Neural-network predictions for real and hypothetical materials:

## intermetallic TiIr (101) (space group P4/mmm, tetragonal)
ML-RPBE results
DFT-RPBE OH adsorption energy: -1.29 eV

## barium titanium oxide (Ba2TiO4) (space group I4/mmm, tetragonal), (101) surface, from the bulk band edges
ML-hybrid DFT (HSE06) results
VBM depth below vacuum: 4.57 eV